Ba3V2H2O5 (Immm) was studied in ML-r2SCAN (remark: without LO-TO splitting), where its top optical phonon equals 1316 cm-1.

Within ML-r2SCAN, the Te impurity in HCP Co at T = 450 K is found to have a free energy of segregation to grain boundaries of -0.79 eV.